Approximate values from a learned model for known or invented materials (not first-principles results):

Calculations on a (1 0 0)-oriented surface of Co₃B₇O₁₃Br (F222) with ML-r2SCAN yield an ionization potential of 6.31 eV. Calculations on a (6 0 1̄)-oriented surface of Y₅Gd₁₁O₂₄ (C2) with ML-r2SCAN yield an ionization potential of 5.02 eV. With ML-r2SCAN, we obtain for the (100) surface of DyYGaAlO6 (P-1) (remark: 4f levels left out) an ionization potential of 6.47 eV. Calculations on a (1 2 0)-oriented surface of Al₄BaSe₇ (Pmn2₁) with ML-r2SCAN yield an ionization potential of 5.50 eV. With ML-r2SCAN+rVV10, we obtain for the (001) surface of KSnO2 (P21/c) an ionization potential of 3.84 eV. With ML-r2SCAN+U+rVV10, we obtain for a (0 1 0)-oriented surface of MoRb₃O₄ (Pmn2₁) an ionization potential of 1.81 eV. Calculations on a (1 0 0)-oriented surface of TaTiMg₂O₅N (Pbca) with ML-r2SCAN yield an ionization potential of 6.21 eV. With ML-r2SCAN, we obtain for a (1 0 1̄)-oriented surface of Tl₂CO₅ (C2/c) an ionization potential of 7.05 eV.